TaRh3 on CdSe(0001) | ML-r2SCAN | γ$_{int}$: 1.08 J/m²
orthorhombic Mg$_{5}$FeGeO$_{8}$(110) slab in #71 | ML-r2SCAN | surface formation energy: 1.01 J/m²
non-crystalline Si$_{19}$Ga$_{6}$Te$_{34}$Se$_{41}$ | ML-r²SCAN+D3 (remark: a learned potential made the glass) | formation energy: -0.20 eV atom⁻¹
Fe3GaGe2 in P6/mmm, (21-30) surface | ML-RPBE | H adsorption energy (RPBE): -0.34 eV